Machine-learning estimates for real and hypothetical materials

Calculations on Sc₇Mn₂₄BiN₈ (space group P6₃/mmc) with ML-r²SCAN (remark: without LO-TO splitting) yield an ω_max(Γ) of 625 cm-1.
With ML-r²SCAN, we obtain for the (101) surface of Hf4Ru5 (space group I4/mmm) a vacuum work function of 4.03 eV.
With ML-HSE06, we obtain for silicon at the gallium position in InGa₂Sb₃ (space group Cc) (remark: further charges may be stable) a (0/1+) thermodynamic transition level above the valence band edge of 0.67 eV.
Calculations on CuMn₂InS₄ (space group I4̄2m) with ML-r²SCAN yield an effective mass of a hole (m*h) of 2.61 m_e.
With ML-r²SCAN, we obtain for BaGa₂SiN₄ (space group Cm) an ε_inf of 5.34.
Calculations on interstitial Pb in BaSr2PbTe4 (space group Pmmm) with ML-DD-RSH-CAM (remark: further charges may be stable) yield a (0/1+) thermodynamic transition level above the valence band edge of 1.75 eV.
With ML-r²SCAN, we obtain for Sc3NiZn8 (space group R3m) an ωp of 3.13 eV.
With ML-HSE06+SOC, we obtain for an Al₀.₂₅Ga₀.₇₅As₀.₉₃₇₅Sb₀.₀₆₂₅/Si heterostructure on Si₀.₅Ge₀.₅(001) (remark: this method failed a lab check) an Ec(Si) - Ec(Al₀.₂₅Ga₀.₇₅As₀.₉₃₇₅Sb₀.₀₆₂₅) of -0.67 eV.
With ML-r²SCAN, we obtain for V4Mo2Al3 (space group C2/m) an ωp of 2.37 eV.
Calculations on VPt2 on CdSe(0001) with ML-r²SCAN yield an interfacial energy σ of 1.21 J/m².
With ML-r2SCAN+rVV10, we obtain for CuPd (110)/La-terminated La₂SiO₅ (010) (remark: this method failed a lab check) a reversible work per unit area to separate the interface into two free surfaces of 1.04 J/m².
With ML-r²SCAN, we obtain for Y₆Cu₆Ag₆Au₅ (space group P4₂/nnm) a ΔEf of -0.40 eV per atom.
Calculations on amorphous Al44Ni42Ti14 oxide with ML-r2SCAN+rVV10 (remark: a learned potential made the glass) yield a density (d) of 4.09 g/cm³.
Calculations on K₂TeCl₄F₂ (space group C2/m) with ML-HSE06 yield an estimated energy band gap of 3.65 eV.
Calculations on Ta₄Nb₄Ge₃C₆ (space group P6̄m2) with ML-r²SCAN yield an estimated energy band gap of 0.00 eV.
With ML-r2SCAN+U and HSE06, we obtain for Ca₃Ti₂Si₄O₁₄ (space group C2/c) an εs of 11.0.